Surrogate-model predictions for materials that may not exist (not first-principles results):

Q: What does ML-r2SCAN meta-GGA give for TcTa2K3O8F [P4/mmm, No. 123]?
A: The estimated band-gap energy is 0.76 eV.